| Crystal | Space group | Functional | Work function Φ [eV] |
|---|---|---|---|
| Au2 Ba8 Ga1(11-1) surface | Cm | ML-DFT-r2SCAN | 2.3 |